Estimated by a model fitted to DFT

We ran estimated r2SCAN+rVV10 on hexagonal AlB2(10-12) on orthorhombic V2B3(010) and found that its work of separation is 5 J m-2.
We ran estimated r2SCAN+rVV10 on Im-3m K(110) on Pm-3m FeRh(110) and found that its work of separation is 1.1 J m-2.
When rock-salt LiF(100) on zircon-type TaBO4(110) is calculated with estimated r2SCAN+rVV10, the work of separation is 0.6 J m-2.
When Pm-3m TiRu(100) on P4/mmm MnIr(112) is calculated with estimated r2SCAN+rVV10, the work of separation is 4.8 J m-2.